crystalline ZrVN2/a-HfO2 gate stack; ML-r2SCAN meta-GGA (remark: a learned potential made the glass; this method failed a lab check); effective gate work function φ_m,eff: 3.55 eV
BeBa on amorphous ZrO2; ML-r2SCAN meta-GGA (remark: a learned potential made the glass; this method failed a lab check); effective gate work function φ_m,eff: 3.54 eV
NiIn/a-ZrO2 gate stack; ML-r2SCAN meta-GGA (remark: a learned potential made the glass; this method failed a lab check); effective gate work function φ_m,eff: 4.03 eV
largely disordered Ga3Al/a-Al2O3 gate stack; ML-r2SCAN meta-GGA (remark: a learned potential made the glass; this method failed a lab check); effective gate work function φ_m,eff: 3.83 eV
crystalline AgNb/a-HfO2 gate stack, interfacial oxygen 4.5 nm⁻²; ML-r2SCAN meta-GGA (remark: a learned potential made the glass; this method failed a lab check); effective gate work function φ_m,eff: 4.13 eV
crystalline AgIr on amorphous HfO2; ML-r2SCAN meta-GGA (remark: a learned potential made the glass; this method failed a lab check); effective gate work function φ_m,eff: 4.64 eV
crystalline Hf3NiN4 on amorphous Al2O3; ML-r2SCAN meta-GGA (remark: a learned potential made the glass; this method failed a lab check); effective gate work function φ_m,eff: 4.62 eV
CoY on amorphous ZrO2; ML-r2SCAN meta-GGA (remark: a learned potential made the glass; this method failed a lab check); effective gate work function φ_m,eff: 3.55 eV
crystalline NbZrN2/a-HfSiO4 gate stack; ML-r2SCAN meta-GGA (remark: a learned potential made the glass; this method failed a lab check); effective gate work function φ_m,eff: 4.13 eV
crystalline Hf3MoN4/a-Al2O3 gate stack, interfacial oxygen 2 nm⁻²; ML-r2SCAN meta-GGA (remark: a learned potential made the glass; this method failed a lab check); effective gate work function φ_m,eff: 3.89 eV
Re3Y/a-HfO2 gate stack, interfacial oxygen 7 nm⁻²; ML-r2SCAN meta-GGA (remark: a learned potential made the glass; this method failed a lab check); effective gate work function φ_m,eff: 3.70 eV
Ta3Y/a-ZrO2 gate stack; ML-r2SCAN meta-GGA (remark: a learned potential made the glass; this method failed a lab check); effective gate work function φ_m,eff: 3.61 eV
CoTi on amorphous HfO2 with 2 O/nm² between them; ML-r2SCAN meta-GGA (remark: a learned potential made the glass; this method failed a lab check); effective gate work function φ_m,eff: 3.80 eV
Al3La on amorphous SiO2; ML-r2SCAN meta-GGA (remark: a learned potential made the glass; this method failed a lab check); effective gate work function φ_m,eff: 3.31 eV
crystalline Ti3TaC4/a-HfO2 gate stack; ML-r2SCAN meta-GGA (remark: a learned potential made the glass; this method failed a lab check); effective gate work function φ_m,eff: 4.39 eV
Re3Lu/a-HfO2 gate stack, interfacial oxygen 4.5 nm⁻²; ML-r2SCAN meta-GGA (remark: a learned potential made the glass; this method failed a lab check); effective gate work function φ_m,eff: 3.76 eV
AlLu/a-Al2O3 gate stack, interfacial oxygen 7 nm⁻²; ML-r2SCAN meta-GGA (remark: a learned potential made the glass; this method failed a lab check); effective gate work function φ_m,eff: 3.24 eV
Pt3Tc/a-HfO2 gate stack; ML-r2SCAN meta-GGA (remark: a learned potential made the glass; this method failed a lab check); effective gate work function φ_m,eff: 4.83 eV
W3Cr/a-Al2O3 gate stack; ML-r2SCAN meta-GGA (remark: a learned potential made the glass; this method failed a lab check); effective gate work function φ_m,eff: 4.05 eV
La3In on amorphous ZrO2; ML-r2SCAN meta-GGA (remark: a learned potential made the glass; this method failed a lab check); effective gate work function φ_m,eff: 3.57 eV
Si3Ta/a-SiO2 gate stack; ML-r2SCAN meta-GGA (remark: a learned potential made the glass; this method failed a lab check); effective gate work function φ_m,eff: 4.31 eV
Co3Sc/a-ZrO2 gate stack, interfacial oxygen 2 nm⁻²; ML-r2SCAN meta-GGA (remark: a learned potential made the glass; this method failed a lab check); effective gate work function φ_m,eff: 3.82 eV
crystalline Hf3TiN4/a-Al2O3 gate stack, interfacial oxygen 7 nm⁻²; ML-r2SCAN meta-GGA (remark: a learned potential made the glass; this method failed a lab check); effective gate work function φ_m,eff: 4.88 eV
TiCa/a-HfO2 gate stack, interfacial oxygen 7 nm⁻²; ML-r2SCAN meta-GGA (remark: a learned potential made the glass; this method failed a lab check); effective gate work function φ_m,eff: 3.28 eV
GaAl/a-Al2O3 gate stack; ML-r2SCAN meta-GGA (remark: a learned potential made the glass; this method failed a lab check); effective gate work function φ_m,eff: 3.80 eV
crystalline Nb3Ta/a-Al2O3 gate stack; ML-r2SCAN meta-GGA (remark: a learned potential made the glass; this method failed a lab check); effective gate work function φ_m,eff: 3.95 eV
crystalline AgAlN2/a-ZrO2 gate stack; ML-r2SCAN meta-GGA (remark: a learned potential made the glass; this method failed a lab check); effective gate work function φ_m,eff: 4.07 eV
crystalline LuN/a-Al2O3 gate stack, interfacial oxygen 4.5 nm⁻²; ML-r2SCAN meta-GGA (remark: a learned potential made the glass; this method failed a lab check); effective gate work function φ_m,eff: 4.50 eV
Al on amorphous ZrO2; ML-r2SCAN meta-GGA (remark: a learned potential made the glass; this method failed a lab check); effective gate work function φ_m,eff: 3.65 eV
Cr3Pt on amorphous ZrO2; ML-r2SCAN meta-GGA (remark: a learned potential made the glass; this method failed a lab check); effective gate work function φ_m,eff: 4.26 eV
crystalline NbZrN2/a-HfO2 gate stack, interfacial oxygen 7 nm⁻²; ML-r2SCAN meta-GGA (remark: a learned potential made the glass; this method failed a lab check); effective gate work function φ_m,eff: 4.67 eV
crystalline Rh3Ru on amorphous HfO2; ML-r2SCAN meta-GGA (remark: a learned potential made the glass; this method failed a lab check); effective gate work function φ_m,eff: 4.80 eV